Within ML-DFT (r2SCAN), Hg2SrO2 [#15] is found to have a mean lattice thermal conductivity with one isotope of each element at 300 K by the Boltzmann equation in r2SCAN of 2.40 W/(m K).
crystalline Ti3ScN4 on amorphous HfO2 was studied in ML-DFT (r2SCAN) (remark: a learned potential made the glass), where its unrelaxed work of separation equals 1.78 J/m².
Within ML-RPBE, the (131) face of Cr3GeB4 [#47] is found to have an adsorption energy of H by RPBE of -0.35 eV.
Within ML-hybrid DFT (HSE06), NaNiF4 [#14] is found to have an estimated band gap of 3.22 eV.
Within ML-DFT (r2SCAN), HfNbRh2 [#38] is found to have a plasma frequency of 4.13 eV.
Within ML-r2SCAN with HSE06 band edges, AlGaAs2 (110) contacted by Au2Bi (remark: this method failed a lab check) is found to have an electron barrier of 1.11 eV.
Ta3SiB [Pnma] was studied in ML-DFT (r2SCAN), where its plasma frequency equals 2.93 eV.
Within ML-r2SCAN+rVV10, R-3m SrSn2As2(0001) on Pnma TiB(101) (remark: this method failed a lab check) is found to have a work of separation of 2.17 J/m².
Within ML-r2SCAN+U, the Ca_Mn–Mn_Ca double antisite in Ca4MnAlO6 [#2] (charge: 0) is found to have an energy to exchange two nearby atoms of 0.39 eV.
Within ML-HSEsol, SrAg2PbCl6 [#148] is found to have a static permittivity of 11.2.
Within ML-DFT (r2SCAN), (Pr,Ta)Ox-inserted amorphous SiO2/HfO2 (inserted cations: 50% Pr, 50% Ta) (remark: a learned potential made the glass; this method failed a lab check; the HfO2 is largely crystalline) is found to have a threshold shift of -0.326 V.
Within ML-DFT (r2SCAN), CaLaPt2In4 [#38] is found to have a shear modulus of 32.4 GPa.
Within ML-hybrid DFT (HSE06), Sc2S2O [#166] is found to have an estimated band gap of 2.53 eV.
Within ML-DFT (r2SCAN), MgHfZr4N6 [#156] is found to have a plasma frequency of 4.14 eV.
Sr6N2Te3 [#167] was studied in an ML model of an optimally tuned hybrid with spin-orbit coupling, where its estimated band gap equals 2.80 eV.
Ba3Ca3Zn2Cu14Ag2 [R-3m] was studied in ML-DFT (r2SCAN), where its bulk modulus equals 60 GPa.
The (-211) surface of (HCl)(Cl2) [P-1] was studied in ML-r2SCAN+rVV10, where its surface energy equals 0.14 J/m2.
(Ga,Tc)Ox-inserted amorphous SiO2/HfO2 (inserted cations: 50% Ga, 50% Tc) was studied in ML-DFT (r2SCAN) (remark: a learned potential made the glass; this method failed a lab check; the HfO2 is largely crystalline), where its threshold shift equals -0.064 V.
The (31-2) face of NaLaMgWO6 [#12] was studied in ML-DFT (r2SCAN), where its surface energy equals 1.13 J/m2.
The (001) face of W3Te2S14 [#1] was studied in ML-r2SCAN+D4, where its surface energy equals 0.10 J/m2.
Zr3O5(TeO3) [#2] was studied in ML-DFT (r2SCAN), where its mean linear thermal expansion at 300 K equals 7.2 ppm/K.
Within ML-DFT (r2SCAN), Nb3Ir on InP(110) is found to have an interface energy of 0.59 J/m².
Within ML-DFT (r2SCAN), MoAs3N5 [#176] is found to have an estimated band gap of 0.73 eV.
Within ML-r2SCAN+rVV10 with HSE06 band edges, Si_As in CdAs2 [#98] (in the growth that favours it most) (remark: further charges may be stable) is found to have a formation energy with Fermi level in mid gap of 1.47 eV.